Estimated by a model fitted to DFT

| Compound | Theory | Remark | Result |
|---|---|---|---|
| Li(100)/Mg2Sn(110) interface | ML-r2SCAN+rVV10 | this method failed a lab check: work of separation | separation work 1.15 J m⁻² |
| R-3m MgCN2(01-12) on Cmc21 Rb2Se3(110) | ML-r2SCAN+rVV10 | - | separation work 0.3 J m⁻² |
| ScSb(100)/NiSi2(110) interface | ML-r2SCAN+rVV10 | - | separation work 1.17 J m⁻² |
| PdAs2(111)/hexagonal Co(0001) interface | ML-r2SCAN+rVV10 | - | separation work 2.9 J m⁻² |
| FePt(001)/TaSi2(0001) interface | ML-r2SCAN+rVV10 | - | separation work 4.95 J m⁻² |
| Cu(110)/Cu2SnS3(010) interface | ML-r2SCAN+rVV10 | this method failed a lab check: work of separation | separation work 1.88 J m⁻² |
| Cd(0001)/Ta-terminated tungsten carbide-type TaN(10−12) | ML-r2SCAN+rVV10 | this method has passed no lab check, and failed one on pairs that react | ideal work of separation (W_sep) 2.72 J m⁻² |
| FeAl6(001)/YVO4(100) interface | ML-r2SCAN+rVV10 | this method failed a lab check: work of separation | separation work 1.3 J m⁻² |
| Au(111)/ZrGe(001) interface | ML-r2SCAN+rVV10 | - | separation work 2.3 J m⁻² |
| Pnma SrNbO3(100) on P-4m2 InGaP2(100) [zincblende (110)] | ML-r2SCAN+rVV10 | this method failed a lab check: work of separation | separation work 1.42 J m⁻² |
| DyH2(111)/SrSiO3(10-1) interface | ML-r2SCAN+rVV10 | this method failed a lab check: work of separation | separation work 0.83 J m⁻² |
| RhSi(110)/Sr2Nb2O7(010) interface | ML-r2SCAN+rVV10 | this method failed a lab check: work of separation | separation work 0.71 J m⁻² |
| TbZn(111)/Ge2ON2(100) interface | ML-r2SCAN+rVV10 | this method failed a lab check: work of separation | separation work 3.88 J m⁻² |
| Ti2AlC(0001)/RbO(001) interface | ML-r2SCAN+rVV10 | this method failed a lab check: work of separation | separation work 0.3 J m⁻² |
| Ti6O(0001)/Mo2N(100) interface | ML-r2SCAN+rVV10 | - | separation work 4.74 J m⁻² |
| Fddd TiSi2(010) on P213 RhSi(111) | ML-r2SCAN+rVV10 | - | separation work 3.75 J m⁻² |
| V3S(100)/ZnF2(110) interface | ML-r2SCAN+rVV10 | this method failed a lab check: work of separation | separation work 1.63 J m⁻² |
| Ia-3 Lu2O3(110) on Ia-3 Y2O3(110) | ML-r2SCAN+rVV10 | - | separation work 2.75 J m⁻² |
| P4/mmm Ba2Nb5O9(001) on I-43d Y2C3(100) | ML-r2SCAN+rVV10 | - | separation work 1.94 J m⁻² |
| CuZn(110)/CdF2(110) | ML-r2SCAN+rVV10 | this method failed a lab check: a work of adhesion's change between two substrates | ideal work of separation (W_sep) 1.13 J m⁻² |
| δ-NbN(100)/Na2PtO2(010) interface | ML-r2SCAN+rVV10 | this method failed a lab check: work of separation | separation work 1.46 J m⁻² |
| P21/m ZrTe3(001) on Fm-3m HoS(100) | ML-r2SCAN+rVV10 | - | separation work 1.01 J m⁻² |
| ScRh3(111)/Mg2Sn(111) interface | ML-r2SCAN+rVV10 | this method failed a lab check: work of separation | separation work 2.19 J m⁻² |
| RuAl(100)/Pb(111) interface | ML-r2SCAN+rVV10 | - | separation work 3.25 J m⁻² |
| Ba(110) on SnO2(110) (rutile structure) | ML-r2SCAN+rVV10 | this method failed a lab check: a work of adhesion's change between two substrates | ideal work of separation (W_sep) 2.44 J m⁻² |
| Pm-3m ZrIr3(100) on P-6m2 NbN(10-11) | ML-r2SCAN+rVV10 | - | separation work 4.81 J m⁻² |
| AlB2-type YSi2(11-20)/Cu(110) interface | ML-r2SCAN+rVV10 | - | separation work 2.5 J m⁻² |
| Co2FeAl(111)/Sr2PdO3(101) interface | ML-r2SCAN+rVV10 | this method failed a lab check: work of separation | separation work 1.95 J m⁻² |
| I4/m Ti4O5(101) on P-3m1 CaCd2P2(10-11) | ML-r2SCAN+rVV10 | this method failed a lab check: work of separation | separation work 1.84 J m⁻² |
| Zr3Al3C5(0001)/BaAg5(10-10) interface | ML-r2SCAN+rVV10 | - | separation work 2 J m⁻² |
| Hf(0001) on Ta-ended Ta2N(0001) (ε-Fe2N structure) | ML-r2SCAN+rVV10 | this method has passed no lab check, and failed one on pairs that react | ideal work of separation (W_sep) 4.97 J m⁻² |
| TiC(100)/LaH2(110) interface | ML-r2SCAN+rVV10 | - | separation work 1.44 J m⁻² |